ML-r²SCAN with hybrid band edges gives the 1L-WS<sub>2</sub>/Al<sub>0.9</sub>Nd<sub>0.1</sub>O<sub>1.09</sub>N<sub>0.27</sub> interface (remark: a learned potential made the glass; this method failed a lab check; 4f levels left out) an electron barrier of 2.0 eV.
ML-r²SCAN with hybrid band edges predicts that the Ga<sub>2</sub>AsSb/Nb<sub>0.9</sub>Si<sub>0.1</sub>O<sub>2.45</sub> interface (remark: a learned potential made the glass; this method failed a lab check) has an electron barrier of 1.0 eV.
ML-r²SCAN with hybrid band edges gives the GaN/Ca<sub>0.7</sub>Al<sub>0.3</sub>O<sub>1.59</sub>N<sub>0.18</sub> interface (remark: a learned potential made the glass; this method failed a lab check) an electron barrier of 1.7 eV.
ML-r²SCAN with hybrid band edges gives the GaN/Dy<sub>0.7</sub>Si<sub>0.3</sub>O<sub>1.65</sub> interface (remark: a learned potential made the glass; this method failed a lab check; 4f levels left out) an electron barrier of 2.2 eV.
ML-r²SCAN with hybrid band edges predicts that the 1L-MoSe<sub>2</sub>/Si<sub>0.9</sub>La<sub>0.1</sub>O<sub>0.78</sub>N<sub>0.78</sub> interface (remark: a learned potential made the glass; this method failed a lab check) has an electron barrier of 2.1 eV.
ML-r²SCAN with hybrid band edges predicts that the AlGaAs<sub>2</sub>/TiO<sub>2</sub> interface (remark: a learned potential made the glass; this method failed a lab check) has an electron barrier of -0.2 eV.
ML-r²SCAN with hybrid band edges predicts that the InGaP<sub>2</sub>/SiO<sub>1.71</sub>N<sub>0.19</sub> interface (remark: a learned potential made the glass; this method failed a lab check) has an electron barrier of 3.8 eV.
ML-r²SCAN with hybrid band edges gives amorphous Si0.5Sn0.5O1.71N0.19 on Si3Ge (remark: a learned potential made the glass; this method failed a lab check) an electron barrier of 0.4 eV.
ML-r²SCAN with hybrid band edges predicts that the GaN/La<sub>0.7</sub>Si<sub>0.3</sub>O<sub>1.65</sub> interface (remark: a learned potential made the glass; this method failed a lab check) has an electron barrier of 2.3 eV.
ML-r²SCAN with hybrid band edges gives amorphous Mg0.6Ti0.4O1.4 on 4H-SiC (remark: a learned potential made the glass; this method failed a lab check) an electron barrier of 0.0 eV.
ML-r²SCAN with hybrid band edges gives the 4H-SiC/Tm<sub>0.8</sub>Lu<sub>0.2</sub>O<sub>1.5</sub> interface (remark: a learned potential made the glass; this method failed a lab check; 4f levels left out) an electron barrier of 0.0 eV.
ML-r²SCAN with hybrid band edges predicts that the Si/Np<sub>0.6</sub>Ta<sub>0.4</sub>O<sub>2.5</sub> interface (remark: a learned potential made the glass; this method failed a lab check) has an electron barrier of 0.6 eV.